Predictions of a model fitted to DFT for known or invented materials.

ML-r2SCAN with HSE06 band edges run on ZrNi2Si2/6H-SiC(0001) metal-semiconductor junction (remark: this method failed a lab check) finished: Schottky barrier Φn = 1.16 eV
ML-r2SCAN with HSE06 band edges run on ScCu on InAs(001) (remark: this method failed a lab check) finished: Schottky barrier Φn = -0.61 eV
ML-r2SCAN with HSE06 band edges run on IrGa on GaP(001) (remark: this method failed a lab check) finished: Schottky barrier Φn = 1.22 eV
ML-r2SCAN with HSE06 band edges run on Nb3Rh/Si(001) metal-semiconductor junction (remark: this method failed a lab check) finished: Schottky barrier Φn = 0.43 eV
ML-r2SCAN with HSE06 band edges run on NbIr3/O-terminated diamond(001) metal-semiconductor junction (remark: this method failed a lab check) finished: Schottky barrier Φn = 3.48 eV
ML-r2SCAN with HSE06 band edges run on VN/GaAs(110) metal-semiconductor junction (remark: this method failed a lab check) finished: Schottky barrier Φn = 0.75 eV
ML-r2SCAN with HSE06 band edges run on Ti3Rh5 on Ga2AsP(110) (remark: this method failed a lab check) finished: Schottky barrier Φn = 0.99 eV
ML-r2SCAN with HSE06 band edges run on ScPt/Ge(111) metal-semiconductor junction (remark: this method failed a lab check) finished: Schottky barrier Φn = 0.35 eV
ML-r2SCAN with HSE06 band edges run on MgAg/Si(001) metal-semiconductor junction (remark: this method failed a lab check) finished: Schottky barrier Φn = 0.41 eV
ML-r2SCAN with HSE06 band edges run on GdSi2/AlGaN2(000-1) metal-semiconductor junction (remark: this method failed a lab check; 4f levels left out) finished: Schottky barrier Φn = 1.84 eV
ML-r2SCAN with HSE06 band edges run on Y/4H-SiC(0001) metal-semiconductor junction (remark: this method failed a lab check) finished: Schottky barrier Φn = 1.11 eV
ML-r2SCAN with HSE06 band edges run on Ti2In5/InGaP2(001) metal-semiconductor junction (remark: this method failed a lab check) finished: Schottky barrier Φn = 0.76 eV
ML-r2SCAN with HSE06 band edges run on ScRe2/Si(110) metal-semiconductor junction, with segregated Ge (remark: this method failed a lab check) finished: Schottky barrier Φn = 0.35 eV
ML-r2SCAN with HSE06 band edges run on Nb2AlC on diamond(001) (remark: this method failed a lab check) finished: Schottky barrier Φn = 3.94 eV
ML-r2SCAN with HSE06 band edges run on Sr5Si3 on N-terminated diamond(001) (remark: this method failed a lab check) finished: Schottky barrier Φn = 3.30 eV
ML-r2SCAN with HSE06 band edges run on TiIr3/Si(111) metal-semiconductor junction (remark: this method failed a lab check) finished: Schottky barrier Φn = 0.62 eV
ML-r2SCAN with HSE06 band edges run on OsB2/Ge(110) metal-semiconductor junction (remark: this method failed a lab check) finished: Schottky barrier Φn = 0.52 eV
ML-r2SCAN with HSE06 band edges run on VB/GaAs(001) metal-semiconductor junction (remark: this method failed a lab check) finished: Schottky barrier Φn = 0.62 eV
ML-r2SCAN with HSE06 band edges run on V3Pd on O-terminated diamond(001) (remark: this method failed a lab check) finished: Schottky barrier Φn = 2.78 eV
ML-r2SCAN with HSE06 band edges run on ErPt2 on InP(001) (remark: this method failed a lab check; 4f levels left out) finished: Schottky barrier Φn = 0.18 eV
ML-r2SCAN with HSE06 band edges run on PtBi/InAs(001) metal-semiconductor junction (remark: this method failed a lab check) finished: Schottky barrier Φn = -0.32 eV
ML-r2SCAN with HSE06 band edges run on InP3/CdS(10-10) metal-semiconductor junction (remark: this method failed a lab check) finished: Schottky barrier Φn = 0.35 eV
ML-r2SCAN with HSE06 band edges run on Hf2Si/InGaAs2(001) metal-semiconductor junction (remark: this method failed a lab check) finished: Schottky barrier Φn = -0.09 eV
ML-r2SCAN with HSE06 band edges run on GdB6/InP(001) metal-semiconductor junction (remark: this method failed a lab check; 4f levels left out) finished: Schottky barrier Φn = 0.09 eV